Properties predicted by machine learning for possibly hypothetical materials (not calculations)

Task: estimate the ML-r2SCAN result for BaCa2MgO4 (space group No. 123).
Answer: r2SCAN gap without the coupling 2.91 eV

Q: What does ML-r2SCAN give for MnAuBiO4 (space group P2/c)?
A: The r2SCAN gap without the coupling is 0.58 eV.

Task: estimate the ML-r2SCAN result for Bi2GeO5 (space group C2/c).
Answer: r2SCAN gap without the coupling 3.16 eV

Q: What does ML-r2SCAN give for C26H26Br2P4O2 (space group No. 2)?
A: The r2SCAN gap without the coupling is 3.64 eV.

Q: What does ML-r2SCAN give for Zn11Se10Cl2 (space group R-3)?
A: The r2SCAN gap without the coupling is 2.07 eV.

Task: estimate the ML-r2SCAN result for CsTl2InF6 (space group No. 87).
Answer: r2SCAN gap without the coupling 4.59 eV

Task: estimate the ML-r2SCAN result for KAgGeS3 (space group P21/c).
Answer: r2SCAN gap without the coupling 2.05 eV

Task: estimate the ML-r2SCAN result for KAlP4O12 (space group No. 12).
Answer: r2SCAN gap without the coupling 6.26 eV

Q: What does ML-r2SCAN give for ZnAl2B28 (space group No. 1)?
A: The r2SCAN gap without the coupling is 0.88 eV.

Task: estimate the ML-r2SCAN result for Rb2NiCo2S4 (space group Fmmm).
Answer: r2SCAN gap without the coupling 0.71 eV

Task: estimate the ML-r2SCAN result for KBiF4 (space group Pmmn).
Answer: r2SCAN gap without the coupling 5.01 eV

Task: estimate the ML-r2SCAN result for C3H10I5Hg2N (space group No. 4).
Answer: r2SCAN gap without the coupling 2.40 eV

Task: estimate the ML-r2SCAN result for BeZnO2 (space group No. 26).
Answer: r2SCAN gap without the coupling 3.33 eV

Q: What does ML-r2SCAN give for C2H4Li2N2O6S (space group No. 14)?
A: The r2SCAN gap without the coupling is 3.75 eV.

Task: estimate the ML-r2SCAN result for Rb2AgF6 (space group Fm-3m).
Answer: r2SCAN gap without the coupling 0.48 eV

Task: estimate the ML-r2SCAN result for B30H28Cl2N4O2Pt (space group No. 2).
Answer: r2SCAN gap without the coupling 2.51 eV